Surrogate-model predictions

Formula, System, Method, Rate-limiting migration barrier [eV]
zinc-blende ZnTe, "substitutional Si on the Te sublattice diffusing with a Te vacancy, q = 0", ML-predicted r2SCAN, 1.7